Rough figures, taken from calculations and perturbed at random

formula; symmetry; case; method; remark; result
cubic diamond (C); -; first-neighbour pair formed by Al substituting for C and O substituting for C; approximate HSE06; -; binding energy (positive if they attract) (Al_C(0) + O_C(+1) → Al_C–O_C(+1)) 5.11 eV
Al2O3; C2/m; migration of interstitial germanium, θ-phase, charge +4; approximate r2SCAN; In r2SCAN a form with the displaced host atom further from the guest, or the host further rearranged, lies up to 0.2 eV below the lowest compact form; kinetic barrier to long-range diffusion (along [0 1 0]) 0.82 eV
HfO2; Pca21; Nb_Hf with a neighbouring V_Hf in charge state -3, polar orthorhombic; approximate r2SCAN; The r2SCAN search in the smaller supercell gave a path whose top lies 0.3 eV above this path's highest saddle in that same cell; diffusion barrier (along [0 0 1]) 2.92 eV
wurtzite AlN; P63mc; O_N substitutional defect and an extra H atom between lattice sites on neighbouring sites; approximate HSE06; -; pair binding energy for a Fermi level at the conduction band's bottom 0.31 eV
germanium; -; S on Ge's site next to interstitial F; approximate HSE06; -; complex binding energy, S_Ge(0) + F_i(-1) → S_Ge–F_i(-1) 0.44 eV
SiC; P63mc; C-site O with an adjacent C vacancy in charge state 0, 4H; approximate r2SCAN; -; rate-limiting migration barrier (within the (0 0 1) plane) 2.93 eV
wurtzite GaN; P63mc; Be_Ga-F_i complex; approximate HSE06; Be_Ga–F_i can rearrange into a lower defect; ε(0/-1) above the valence band maximum 2.22 eV
zinc-blende GaAs; -; mobile interstitial Pt, q = 0; approximate r2SCAN; -; long-range migration barrier (in all three dimensions) 0.91 eV
ZrO2; P21/c; Ge migration by the interstitial mechanism, monoclinic, charge 0; approximate r2SCAN; -; migration energy (within the (1 0 0) plane) 2.94 eV
β-Ga2O3; -; S on O's site next to Sn on Ga's site; approximate HSE06; S_O–Sn_Ga(+5) may not be converged; +5/+3 charge-state transition energy above the VBM 0.77 eV
InP; -; vacancy-mediated Se_P (V_P partner) in the 0 charge state, zinc-blende; approximate r2SCAN; -; activation energy for migration (in all three dimensions) 2.26 eV
InGaZnO4; P2/m; 1NN complex of Al on the Zn sublattice with substitutional Li on the Zn site, an ordered alloy; approximate HSE06; -; binding energy (positive if they attract) (Al_Zn(+1) + Li_Zn(0) → Al_Zn–Li_Zn(+1)) -0.16 eV
hexagonal La2O3; -; nearest-neighbour configuration of a vacant La site and Sr substituting for La; approximate HSE06; the host may rearrange around Sr_La–v_La(-2); -2/-4 level relative to the VBM 1.8 eV
bixbyite In2O3; -; F on O's site next to Mo on In's site; approximate HSE06; -; pair binding energy (F_O(+1) + Mo_In(+3) → F_O–Mo_In(+4)) -0.56 eV